Estimates, from a fitted model

# ML-estimated static dielectric constant; ML-estimated thermal conductivity κ [W/(m K)]; ML-estimated formation enthalpy [eV/atom]
ZnH₆C₂Se₂O₆ | 5.6, 1.21, -0.96
NaGeSe₄ | 10.3, 1.06, -0.51
VSrH₂Br₅ | 6.3, 0.79, -1.36
EuMn₂SbO₆ | 18.5, 3.50, -2.33
Be0.2Mg0.8O | 9.8, 17.2, -3.11
TlErF₄ | 13.9, 1.25, -3.45
Sr2EuNbO6 | 31.5, 2.43, -3.35
Pb₃CoDyO₉ | 19.4, 1.99, -1.56
YBa₂PO₆ (#225) | 19.0, 3.53, -3.34
TaNaS₃ | 35.0, 1.13, -1.17
CrCeTe₂S | 18.8, 1.13, -1.23
Rb₆Bi₃P₃CdO₁₆ | 13.5, 0.85, -2.08
BaLi2V4O12 (P4/nbm) | 9.6, 1.80, -2.57
PdAl₂Br₁₀ | 4.37, 0.93, -0.97
LiNaH₄S₂N₂O₆ | 5.4, 1.05, -1.24
BaGeS₃ (#221) | 12.3, 1.07, -1.35
Ba₂HoAs₀.₀₄Nb₀.₉₆Ce₀.₀₁₈O₆.₀₃₆ (#225) | 37.8, 2.90, -3.42